Output of a DFT surrogate (not simulated directly).

When Sr2Ir3HfGe4 (P-4m2) is calculated with ML-r2SCAN, the reflectance (650 nm) is 55.9 %. When IrFe2NiGa4 (R-3m) is calculated with ML-r2SCAN, the magnetisation is 0.003 T. When amorphous tin zinc silicon oxide (Zn/(Sn+Zn+Si) = 0.08, Si/(Sn+Zn+Si) = 0.06) is calculated with ML-r2SCAN with HSE06's shift (remark: a learned potential made the glass; this method failed a lab check), the refractive index at 633 nm is 2.048. When AlCd2Ga2SbTe7S (P-1) is calculated with ML-r2SCAN+rVV10 shifted to the HSE06 gap, the birefringence at 589 nm is 0.54. When Hg2Ge2As3P (C2) is calculated with ML-r2SCAN, the vibrational free energy (1000 K) is -445 meV/atom. We ran ML-r2SCAN on Hf4C2PS (P-6m2) and found that its hydrostatic bulk modulus is 186 GPa. When ScSnF7 (P2_1) (at 300 K) is calculated with ML-r2SCAN, the isochoric heat capacity is 2.63 MJ/(m³ K). We ran ML-r2SCAN on Ta8Ti6Cr5Tc2Mo (Cmmm) and found that its lowest plasma frequency is 2.85 eV.